| crystal | symmetry | system | theory | remark | result |
|---|---|---|---|---|---|
| ScRu3 | Pm-3m | (221) surface | ML-r²SCAN | - | vacuum work function 3.96 eV |
| Sr3Si6O12N2 | C2 | - | ML-r²SCAN0 | - | E_form -2.97 eV atom⁻¹ |
| Sr₂BaCl₆ | P4₂/mnm | - | ML-r²SCAN+rVV10 | - | hole effective mass 3.4 m₀ |
| KMnF₃(110)/cubic CdS(110) interface | - | - | ML-r²SCAN+rVV10 | this method failed a lab check | work of separation (WoS) 0.82 J/m2 |
| SiGe(110) contacted by Ta₃Sb | - | - | ML-r²SCAN with HSE06 band edges | this method failed a lab check | electron Schottky barrier 0.61 eV |
| Ho₈AgGe₃Te₄ | R3̄m | - | ML-r²SCAN+rVV10 | 4f levels left out | estimated E_g 0.00 eV |
| Sr2V6CrO19 | P21/c | - | an ML model of a calculation of effective masses (r²SCAN on HSE06's structure, without spin-orbit coupling) | - | average hole effective mass 14.0 m₀ |
| Ba₃GeO₄ | R3m | iron atom occupying a barium lattice site | ML-r²SCAN with HSE06 band edges | further charges may be stable | donor level (0/1+) above E_v 1.11 eV |